Estimates for ideal, clean interfaces

P63/mmc Cr2AlC(0001) on Fm-3m ZrB12(111) was studied in ML-r2SCAN+rVV10, where its work of separation (WoS) equals 6.38 J/m^2. Within ML-r2SCAN+rVV10, the Ti3Al(0001)/Ba3As2O8(0001) interface (remark: this method failed a lab check: work of separation) is found to have a work of separation (WoS) of 0.92 J/m^2. Within ML-r2SCAN+rVV10, the Au(111)–B-terminated MgB2(10−14) interface (remark: this method has passed no lab check, and failed one on pairs that react) is found to have an interfacial cleavage energy of 2.25 J/m^2. Within ML-r2SCAN+rVV10, the Nb2Se3(10-1)/TaP(101) interface is found to have a work of separation (WoS) of 0.83 J/m^2. the ZrAl3(101)/TbZn(100) interface was studied in ML-r2SCAN+rVV10, where its work of separation (WoS) equals 2.7 J/m^2. the ZrSiSe(001)/Ag3Sn(100) interface was studied in ML-r2SCAN+rVV10, where its work of separation (WoS) equals 0.62 J/m^2. the V3B2(110)/LaMg2(111) interface was studied in ML-r2SCAN+rVV10, where its work of separation (WoS) equals 3.17 J/m^2. Within ML-r2SCAN+rVV10, the MgAu(110)/Pt3Si(11-1) interface is found to have a work of separation (WoS) of 2.68 J/m^2. Within ML-r2SCAN+rVV10, the PdGa(110)/GaF3(10-14) interface (remark: this method failed a lab check: work of separation) is found to have a work of separation (WoS) of 0.94 J/m^2. Within ML-r2SCAN+rVV10, the Na(100)/ScNiSb(110) interface (remark: this method failed a lab check: work of separation) is found to have a work of separation (WoS) of 1.08 J/m^2. the HfGe2(010)/Cu2SnTe3(101) interface was studied in ML-r2SCAN+rVV10, where its work of separation (WoS) equals 1.4 J/m^2. the Ca(111)/TaN(10-10) [P-62m] interface was studied in ML-r2SCAN+rVV10, where its work of separation (WoS) equals 2.91 J/m^2. Within ML-r2SCAN+rVV10, the LaMg3(100)/cubic HfO2(110) interface (remark: this method failed a lab check: work of separation) is found to have a work of separation (WoS) of 1.81 J/m^2. the Pt5Se4(001)/GaS(0001) interface was studied in ML-r2SCAN+rVV10 (remark: this method failed a lab check: work of separation), where its work of separation (WoS) equals 0.34 J/m^2. Pm-3m KTaO3(110) on I-42d ZnGeAs2(110) was studied in ML-r2SCAN+rVV10, where its work of separation (WoS) equals 0.98 J/m^2. the NdCd(110)/LaZn5(0001) interface was studied in ML-r2SCAN+rVV10, where its work of separation (WoS) equals 2.27 J/m^2. the Zr5Si3(10-10)/ScGe(111) interface was studied in ML-r2SCAN+rVV10, where its work of separation (WoS) equals 2.96 J/m^2. the Fe(110)/Co2AlSi2(0001) interface was studied in ML-r2SCAN+rVV10, where its work of separation (WoS) equals 4.01 J/m^2. the Al(111)/LiI(110) interface was studied in ML-r2SCAN+rVV10 (remark: this method failed a lab check: work of separation), where its work of separation (WoS) equals 0.29 J/m^2. Within ML-r2SCAN+rVV10, the CuAl(001)/PtAl(111) interface is found to have a work of separation (WoS) of 3.48 J/m^2. the Nb5Se4(110)/B(11-20) interface was studied in ML-r2SCAN+rVV10 (remark: this method failed a lab check: work of separation), where its work of separation (WoS) equals 1.64 J/m^2. the Co2FeAl(100)/MnPd(101) interface was studied in ML-r2SCAN+rVV10, where its work of separation (WoS) equals 3.52 J/m^2. the CuS(0001)/Ti5Si3(0001) interface was studied in ML-r2SCAN+rVV10, where its work of separation (WoS) equals 4.05 J/m^2. Within ML-r2SCAN+rVV10, the YCu5(0001)/NiSi2(111) interface is found to have a work of separation (WoS) of 2.99 J/m^2.